Formula & Theory & Remark & Work of separation [J/m²] \\
\hline
α-SeO2(100) on a cubic TmMg(111) substrate & ML-r2SCAN+rVV10 & this method failed a lab check & 5.96 \\
Pnma SrZrO3(010) on Pnma LaAsTe(001) & ML-r2SCAN+rVV10 & this method failed a lab check & 1.28 \\
cubic NaF(100) on a hexagonal Ru(10-10) substrate, fit 3 & ML-r2SCAN+rVV10 & this method failed a lab check & 0.66 \\
orthorhombic CrB(111) on a cubic CdTe(110) substrate & ML-r2SCAN+rVV10 & this method failed a lab check & 1.10 \\